Estimates for ideal, clean interfaces

1. ZrRu(111) grown on TiC(100): ML-estimated r2SCAN+rVV10 ideal work of separation 3.11 J/m^2